{"compound": "ordered Na0.5Li1.5O", "space_group": "P-3m1", "method": "ML-r2SCAN shifted to the HSE06 gap", "refractive index at 589 nm for light polarized along c": 1.6}
{"compound": "Y(CN2)F", "space_group": "Cmcm", "method": "ML-r2SCAN shifted to the HSE06 gap", "refractive index at 589 nm for light polarized along c": 2.1}
{"compound": "Rb2CdSiTe4", "space_group": "I-42m", "method": "ML-r2SCAN+rVV10 shifted to the HSE06 gap", "refractive index at 589 nm for light polarized along c": 3.0}
{"compound": "AlH5C4N", "space_group": "Cc", "method": "ML-r2SCAN+rVV10 shifted to the HSE06 gap", "refractive index at 589 nm for light polarized along c": 1.8}